Surrogate-model predictions

crystal & functional & remark & work of separation [J/m²] \\
\hline
MnAs (10-11) on an AcH$_{2}$ (111) substrate & ML-estimated r2SCAN+rVV10 & - & 1.62 \\
CaS (100) on a MgSe (100) substrate & ML-estimated r2SCAN+rVV10 & - & 1.07 \\
P63/mmc Ti(0001) on Pm-3m LaPd3(111) & ML-estimated r2SCAN+rVV10 & - & 3.65 \\
Sb$_{2}$TeSe$_{2}$ (0001) on a rhombohedral MoS$_{2}$ (0001) substrate & ML-estimated r2SCAN+rVV10 & - & 0.28 \\
NbAs (103) on a SrNb$_{4}$O$_{6}$ (001) substrate & ML-estimated r2SCAN+rVV10 & - & 1.33 \\
TiGa$_{3}$ (112) on a LaTe (100) substrate & ML-estimated r2SCAN+rVV10 & - & 1.34 \\
hexagonal NbN (10-10) on a Pr$_{2}$O$_{2}$S (0001) substrate & ML-estimated r2SCAN+rVV10 & this method failed a lab check: work of separation & 1.01 \\
NiSb$_{2}$ (010) on a ZrIr$_{3}$ (100) substrate & ML-estimated r2SCAN+rVV10 & - & 3.13 \\
CoGe$_{2}$ (111) on a VB$_{2}$ (10-12) substrate & ML-estimated r2SCAN+rVV10 & - & 3.22 \\
Cmcm TiSi2(021) on Pm-3m CuAu3(110) & ML-estimated r2SCAN+rVV10 & - & 2.62 \\
P4/mmm TiAl(001) on R-3m BaGeF6(11-20) & ML-estimated r2SCAN+rVV10 & this method failed a lab check: work of separation & 0.96 \\
Ti$_{5}$Si$_{3}$ (10−10) covered by Ga (010) & ML-estimated r2SCAN+rVV10 & this method has passed no lab check, and failed one on pairs that react & 2.53 \\
TaB$_{2}$ (10-11) on an InAs (110) substrate & ML-estimated r2SCAN+rVV10 & this method failed a lab check: work of separation & 1.26 \\
HfB$_{2}$ (0001) on a TiSi$_{2}$ (001) (Fddd) substrate & ML-estimated r2SCAN+rVV10 & - & 4.62 \\
Ta$_{2}$N (0001) on a CdBr$_{2}$ (0001) [4H polytype] substrate & ML-estimated r2SCAN+rVV10 & this method failed a lab check: work of separation & 0.89 \\
TaRu (110) on a TbMg (100) substrate & ML-estimated r2SCAN+rVV10 & - & 3.25 \\